Approximate values: calculated results with some random noise added.

Question: For migration of the La interstitial in orthorhombic YF₃ (Pnma, no. 62, +3 charge state) (remark: In r2SCAN a form with the displaced host atom further from the guest, or the host further rearranged, lies up to 0.4 eV below the lowest compact form), what is the migration barrier (within the (1 0 0) plane) in approximate r2SCAN? Answer: 1.65 eV.
We consider He migration by the interstitial mechanism in ZrSiO4 (I41/amd, zircon-type, charge 0), for which the approximate HSE06 migration barrier (along [0 0 1]) is about 0.16 eV.
The migration barrier (in all three dimensions) that approximate r2SCAN assigns to diffusion of Ti-site Ru via Ti vacancies in TiN (remark: The lowest form has the vacancy as far from the guest as the definition allows, so they may repel, and be kept together only by the definition) is about 3.97 eV.
Checked the approximate r2SCAN migration barrier (in all three dimensions) for O migration by the interstitial mechanism in Si (Fd-3m, diamond-cubic, charge 0) (remark: At the highest saddle the closed shell isn't the lowest electronic state) and got 2.68 eV.
Q: What is the approximate r2SCAN migration barrier (in all three dimensions) for migration of the Ga interstitial in zinc-blende ZnS (F4̄3m, no. 216, +3 charge state)? A: about 2.0 eV.
Next is migration of the Mn interstitial in β-Si₃N₄ (P6₃/m, no. 176, +2 charge state, unpaired electrons: 5), where approximate HSE06 puts the migration barrier (along [0 0 1]) at 0.20 eV.
Based on approximate HSE06, the migration barrier (within the (0 0 1) plane) for Hf migration by the interstitial mechanism in BN (P63/mmc, hexagonal, charge +2, unpaired electrons: 2) is estimated at about 0.8 eV.
Evaluating the migration barrier (along [0 0 1]) for migration of the Li interstitial in AlN (+1 charge state) with approximate HSE06 gives about 1.25 eV.
Property: migration barrier (along [1 0 0]); system: migration of the Mo interstitial in polar orthorhombic HfO₂ (Pca2₁, no. 29, +2 charge state) (remark: If the spin changes on the way, to 2 unpaired electrons, the barrier in r2SCAN could be as low as 2.79 eV; If the spin changes on the way, to 2 unpaired electrons, the barrier in HSE06 could be as low as 2.98 eV); approximate r2SCAN value: 3.1 eV.
Based on approximate HSE06, the migration barrier (within the (0 0 1) plane) for migration of the Ag interstitial in rhombohedral LiTaO₃ (R3c, no. 161, +2 charge state, unpaired electrons: 1) is estimated at 1.92 eV.
